Estimates, from a fitted model

Columns: ML-estimated electrical resistivity [μΩ-cm]; ML-estimated formation enthalpy [eV per atom]; ML-estimated thermal conductivity [W/(m K)]; ML-estimated mean atomic volume [Å^3]
ClNi$_2$Si$_2$: 28.4 -0.57 29 14.63
scandium silicide Sc$_3$Si (P4$_2$/n, no. 86): 156 -0.63 3.8 21.2
La(Bi$_3$Co)$_4$ intermetallic: 132 -0.09 3.0 25.4
Cr$_5$AlNi$_2$ intermetallic: 145 -0.09 6.4 12.22
LaAl$_5$Ni$_3$ intermetallic (Pnma, no. 62): 33.5 -0.57 26 16.09
CeGa$_3$Au intermetallic: 38.6 -0.63 21 20.0
zinc iron cobalt arsenide ZnFeCoAs$_2$: 123 -0.27 7.0 15.22
zinc nickel arsenide ZnNi$_2$As$_2$: 35.0 -0.33 23 14.75
MoMn intermetallic: 63 -0.03 20 13.75
aluminum niobium nitride AlNb$_2$N: 58 -0.8 24 13.78
Ca3Fe4Sn13 (Pm-3n): 122 -0.26 6.3 22.0
aluminum vanadium selenide AlVSe: 238 -0.67 6.0 16.65
EuCoPO: 182 -1.9 8 15.93
BaK$_{0.05}$Na$_{0.95}$ intermetallic: 61 -0.05 7.1 52.7
lithium calcium nickel nitride Li$_3$Ca$_3$Ni$_4$N$_4$: 33.4 -0.61 26 14.23
K$_2$Pt$_2$Mg$_3$ intermetallic (P2$_1$/c, no. 14): 28.2 -0.43 28 26.2